formula & space group & system & functional & lattice thermal conductivity κ$_{L}$ for 100 nm grains [W/mK] \\
\hline
BiGdS$_{3}$ & P2$_{1}$/m, monoclinic & 300 K & ML-r2SCAN+rVV10 & 1.76 \\
CdCuAgSiTe$_{4}$ & I$\bar{4}$, tetragonal & 300 K & ML-r²SCAN & 1.11 \\
IrTe6Cl3 & R-3c & at 300 K & ML-r2SCAN+rVV10 & 1.19 \\
Ca$_{2}$K$_{2}$O$_{3}$ & P4$_{3}$2$_{1}$2, tetragonal & 300 K & ML-r²SCAN & 1.96 \\
NiCa$_{2}$SeO$_{6}$ & P2$_{1}$/c, monoclinic & 300 K & ML-r²SCAN & 4.26 \\
MnMg$_{4}$Se$_{5}$ & I$\bar{4}$, tetragonal & 300 K & ML-r2SCAN+rVV10 & 6.3 \\
Ge$_{3}$AsSb$_{2}$ & C2/m, monoclinic & 300 K & ML-r2SCAN+rVV10 & 4.5 \\
InV$_{4}$ScO$_{13}$ & P1, triclinic & 300 K & ML-r²SCAN & 1.52 \\
AcRbSiSe$_{4}$ & P2$_{1}$/m, monoclinic & 300 K & ML-r2SCAN+rVV10 & 0.49 \\
Sc3In2F15 & P-31c & at 300 K & ML-r²SCAN & 1.83 \\
InBi$_{2}$S$_{4}$Cl & C2/m, monoclinic & 300 K & ML-r2SCAN+rVV10 & 1.10 \\
MoCrO$_{4}$ & C2/m, monoclinic & 300 K & ML-r2SCAN+U & 14.0 \\
Ag3TaSe3Te & R3m & at 300 K & ML-r2SCAN+rVV10 & 0.89 \\
ZnBaP$_{2}$O$_{7}$ & P$\bar{6}$m2, hexagonal & 300 K & ML-r²SCAN & 1.61 \\
NbVAg$_{6}$S$_{8}$ & P$\bar{4}$m2, tetragonal & 300 K & ML-r2SCAN+rVV10 & 0.90 \\
TaScO$_{4}$ & P2$_{1}$/c, monoclinic & 300 K & ML-r²SCAN & 6.5 \\